Neural-network predictions for materials that may not exist (not simulated directly).

We ran ML-r²SCAN on Ba2Zn2O2TeSe (space group P3m1, trigonal) (at T = 300 K) and found that its four phonon percent of heat carrying phonons scattering is 10.1.
We ran ML-r²SCAN on Mo3Re2Tc3 (space group R32) and found that its states at Fermi level is 0.96 per eV per atom.